Machine-learning estimates for known or invented materials:

Task: estimate the ML-DFT (r2SCAN) result for Ni<sub>4</sub>SrP<sub>2</sub> (Cmmm).
Answer: largest spin moment within a sphere 0.39 μB